# Surrogate-model predictions for real and hypothetical materials (not first-principles results)

YAl2 (space group Fd-3m, no. 227) was studied in ML-DFT-r2SCAN, where its estimated band gap equals 0.0 eV. ScPdGa3 (space group Pm-3m, no. 221) was studied in ML-DFT-r2SCAN, where its bulk modulus equals 110 GPa.